ML estimates for real and hypothetical materials

We ran ML-r2SCAN+rVV10 with HSE06 band edges on the Fm-3m Rb2O (110)/C2/c Y2MoO6 (010) heterojunction, lattice match 2 and found that its valence band lineup (Rb2O measured from Y2MoO6) is 2.04 eV.

When Na3Li6Nb2CdB5O16 (space group P-1) is calculated with ML-r2SCAN meta-GGA, the CBM effective mass is 2.58 m0.

We ran ML-r2SCAN on a learned potential's paths on Ca vacancy diffusion in Ca3Y3Ge (space group Cmcm) (path: the easiest) and found that its activation energy for migration is 0.47 eV.

We ran ML-HSE06 hybrid DFT on Ca3Y3ScSe8 (space group R-3m) and found that its estimated band gap is 0.00 eV.

When the (Ba_Zr + Zr_Ba) defect complex in BaZrS3 (space group Pnma) (charge: 0) is calculated with ML-r2SCAN+rVV10, the defect formation energy E_form of a closely spaced antisite pair is 3.72 eV.

We ran ML-r2SCAN meta-GGA on the (100) surface of TiBeGaPN4 (space group C2) and found that its surface formation energy is 1.25 J m⁻².

We ran ML-r2SCAN meta-GGA on Ce3Ru2As4 (space group Aem2) and found that its estimated band gap is 0.00 eV.

We ran ML-r2SCAN with HSE06 band edges on a Mo-on-vanadium substitution (Mo_V) in CaV2O6 (space group C2/m) (in the growth limit that most favours this defect) (remark: further charges may be stable) and found that its defect formation energy at mid-gap is -0.39 eV.